Rough figures, taken from calculations and perturbed at random

crystal; symmetry; system; functional; remark; result
low quartz (SiO2); -; single Si vacancy with C at a site normally held by Si as its nearest neighbour; approximate HSE06; "the host may rearrange around C_Si–v_Si(-1); C_Si–v_Si can rearrange into a lower defect"; binding energy (positive if they attract) (C_Si(0) + v_Si(-1) → C_Si–v_Si(-1)) 1.15 eV
hafnon, HfSiO4; -; 0 state of interstitial Fe, unpaired electrons: 2; approximate r2SCAN; -; long-range migration barrier (along [0 0 1]) 0.31 eV
Si-I; -; Bi_Si-Se_Si complex; approximate HSE06; -; binding energy for Bi_Si(+1) + Se_Si(0) → Bi_Si–Se_Si(+1) 1.15 eV
4H-SiC; -; C in place of one Si atom paired with a vacancy on the Si site; approximate HSE06; "C_Si–v_Si(-4) may not be converged; C_Si–v_Si can rearrange into a lower defect; at or just beyond a band edge in HSE06"; thermodynamic charge transition level (-3/-4) from the valence band 3.56 eV
sapphire (Al2O3); -; Cl atom occupying an O site paired with a F_O substitution; approximate HSE06; -; binding energy of the 0 complex 1.33 eV
HfZrO4; Pc; N migration by the interstitial mechanism, ordered ferroelectric, charge +3; approximate r2SCAN; -; migration enthalpy (along [1 -1 0]) 0.78 eV
zinc-blende GaP; -; complex of H at an interstitial site and N at a site normally held by P at nearest-neighbour separation; approximate HSE06; -; binding energy (positive if they attract) (N_P(0) + H_i(+1) → N_P–H_i(+1)) 1.18 eV
β-Ga2O3; -; substitutional nitrogen on the oxygen sublattice paired with nitrogen replacing an oxygen atom; approximate HSE06; -; equilibrium binding energy at the host's own trapped hole's level -1.16 eV
wurtzite GaN; -; Fe atom occupying a Ga site next to a Li atom at an interstitial site; approximate HSE06; -; complex binding energy with E_F at the conduction band's bottom 0.86 eV
polar orthorhombic HfO2; -; Si on Hf's site next to Y on Hf's site; approximate HSE06; "the host may rearrange around Si_Hf–Y_Hf(+2); the host may rearrange around Y_Hf(+1)"; binding energy (Fermi level at the host's own trapped hole's level) 0.1 eV
diamond; -; Al atom occupying a C site next to substitutional O on the C sublattice; approximate HSE06; -; binding energy associated with Al_C(-1) + O_C(0) → Al_C–O_C(-1) 3.99 eV
bixbyite Sc2O3; -; one H atom in an interstitial position and one N atom in place of a host O atom on neighbouring sites; approximate HSE06; -; complex binding energy, N_O(+2) + H_i(+1) → N_O–H_i(+3) -0.4 eV